Machine-learning estimates, not calculations

At the estimated r2SCAN+rVV10 level, cubic TbMg(110) on top of hexagonal Be(0001) shows a work of separation (WoS) of 2.15 J m-2. According to estimated r2SCAN+rVV10, I-4 ZnGa2Te4(100) on Fm-3m AgBr(100) has a work of separation (WoS) of 0.35 J m-2. According to estimated r2SCAN+rVV10, rutile-type GeO$_{2}$(110) covered by Ir(111) (remark: this method failed a lab check: a work of adhesion's change between two substrates) has an interfacial cleavage energy of 1.25 J m-2. At the estimated r2SCAN+rVV10 level, tetragonal FeNi(001) on top of orthorhombic Fe$_{3}$Al$_{2}$Si$_{4}$(010) shows a work of separation (WoS) of 3.6 J m-2.